These calculated values have been blurred a little, so none is exact.

With approximate r2SCAN, the E<sub>form</sub>(vacancy) for Ti migration by the vacancy mechanism in Ir (Fm-3m, fcc, on Ir's site, paired with a vacancy of Ir) is 0.76 eV.
Going by approximate HSE06, the segregation energy E<sub>seg</sub> from the Si<sub>0.25</sub>Ge<sub>0.75</sub> interior for Ge on (001)-oriented Si<sub>0.25</sub>Ge<sub>0.75</sub> with Pb occupying Ge or Si lattice sites at the interface (at a coverage of 1.59 × 10¹⁴ atoms cm⁻²) (remark: the alloy is an ordered stand-in) should be -0.02 eV.
Question: For LiPb(01-12) (R-3m)/ScNiSb(110) (F-43m) (remark: this method failed a lab check: work of separation), what is the work of separation W<sub>sep</sub> in approximate r²SCAN+rVV10? Answer: 1.85 J/m².
The value we adopt for the approximate HSE06 highest transition-state energy among solute hops of Mg migration by the vacancy mechanism in AlN (P63mc, wurtzite, on Al's site, paired with a vacancy of Al, charge -4) (remark: The guest and the vacancy have formal charges of one sign, so they may repel, and be kept together only by the definition) is about 1.50 eV.
For As on Si's site next to a vacancy of Si in diamond cubic Si (Fd-3m), approximate r2SCAN gives the (+1/0) charge transition level above the VBM as about 0.30 eV.
The value we adopt for the approximate r2SCAN migration barrier for 3D percolation of Mo migration by the interstitial mechanism in Y3Al5O12 (Ia-3d, garnet, charge +3, unpaired electrons: 3) is 1.32 eV.
For the Cr–vacancy pair moving on the Ir sublattice in Ir (Fm-3m, No. 225, fcc), the approximate r2SCAN E<sub>form</sub>(vacancy) is 1.52 eV.
If you need the binding energy of the complex for neutral defects (isolated defects minus complex) for F on O's site next to Y on Zr's site in ZrSiO4 (I41/amd), approximate HSE06 gives 6.03 eV.
Checked the approximate HSE06 migration barrier for 3D percolation for Li<sub>i</sub> migration in Y<sub>2</sub>O<sub>3</sub> (Ia-3, No. 206, bixbyite, q=+1) and got about 0.6 eV.
Note on ScPt<sub>3</sub>(100) (Pm-3m)/CsN<sub>3</sub>(110) (I4/mcm) (remark: this method failed a lab check: work of separation): work of separation W<sub>sep</sub> with approximate r²SCAN+rVV10 is about 0.2 J/m².
Question: For the In<sub>0.25</sub>Al<sub>0.75</sub>N/In<sub>0.125</sub>Ga<sub>0.875</sub>N heterojunction (substrate: GaN(0001)) (remark: this method failed a lab check: barrier for holes), what is the hole barrier from In<sub>0.25</sub>Al<sub>0.75</sub>N into In<sub>0.125</sub>Ga<sub>0.875</sub>N in approximate HSE06+SOC? Answer: -0.4 eV.
